In place of calculations or measurements, all entries below give a machine-learned model's estimate of what the named method would yield. Some random noise has been added.

Turning to a pair made of ruthenium substituting for boron and chromium at an interstitial site (Ru_B–Cr_i) in BN (boron nitride) (F-43m), the estimated HSE06 pairing energy for neutral defects (> 0 is attractive) amounts to 1.2 eV.
For the Au (fcc)/Si (110) interface with the Zn_Si substitutional defect (remark: an idealized interface), the segregation energy (dopant energy at the best interface site minus that inside the semiconductor) at the estimated r2SCAN level of theory is -1.7 eV.
The estimated HSE06 number for the binding energy (positive if they attract) (between neutral defects) of the nitrogen interstitial complexed with the tantalum interstitial (N(i)–Ta(i)) in zirconium silicate (I41/amd, #141) is about 5.7 eV.
Within estimated r2SCAN, the segregation energy (negative when the best interface site is more stable than a site inside the semiconductor) for a substitutional beryllium atom at the junction of Rh2Sn and Si (111) (remark: an idealized interface) comes to -2.0 eV.
Note that the estimated HSE06 binding energy Eb (neutral pair from neutral constituents, positive means attraction) for a defect pair of Nb at an interstitial site and Pd on a lattice site in α-germanium is 2.36 eV.
In estimated HSE06, the E_bind (neutral defects, positive if bound) associated with Ta on Ga's site next to W on Ga's site in zinc-blende GaSb (F-43m) is 0.4 eV.
Q: What is the estimated HSE06 binding energy (neutral defects, positive = bound) for Ru(i)-Y(W) in 2H-WS2 (P6_3/mmc)? A: 1.1 eV.
We consider As on Ge's site next to interstitial Nb in diamond-cubic Ge (Fd-3m), for which the estimated HSE06 pairing energy (neutral pair from neutral constituents, > 0 is attractive) is about 0.4 eV.
Applied to one iron atom in an interstitial position bound to a monovacancy with four Te substituted in its first shell in Ge, estimated HSE06 gives the trapping energy (energy released when the neutral cluster binds one more neutral interstitial) as 1.6 eV.
The value we adopt for the estimated HSE06 binding energy of the complex (> 0 is attractive) for neutral defects of a complex of Be at the Zn position and Se at the O position in B4 ZnO is about 0.59 eV.
Evaluating the complex binding energy for neutral defects (> 0 is attractive) for Na on Al's site next to interstitial B in zinc-blende AlAs (F-43m) with estimated HSE06 gives 3.97 eV.
[estimated HSE06] The binding energy (neutral pair from neutral constituents, > 0 is attractive) for Sr_Ga–Cuᵢ in zinc-blende gallium(III) arsenide (#216) is 2.01 eV.
The estimated r2SCAN interface segregation energy for the carbon-on-Si substitution at the SiGe (110) face beneath a layer of Y2Au (remark: an idealized interface) is -0.60 eV.
For Cr on Ga's site next to Cu on In's site in CuAu-I ordered InGaAs2 (P-4m2, an ordered alloy), the estimated HSE06 E<sub>b</sub> (positive = bound) for neutral defects is 0.44 eV.
